Machine-learning estimates, not calculations

* MoTe2(001) [P21/m]/Ti(10-10) [P63/mmc] junction: ML-r²SCAN+rVV10 work of separation (WoS) 2 J/m2
* CuAl2(101) [I4/mcm]/ZrC(100) [Fm-3m] junction: ML-r²SCAN+rVV10 work of separation (WoS) 2.45 J/m2
* NbPd3(112) [I4/mmm]/Sr4As2O(101) [I4/mmm] junction: ML-r²SCAN+rVV10 (remark: this method failed a lab check: work of separation) work of separation (WoS) 1.66 J/m2
* P-6m2 MoP(10-10) on P21/c TaON(11-1): ML-r²SCAN+rVV10 (remark: this method failed a lab check: work of separation) work of separation (WoS) 1.44 J/m2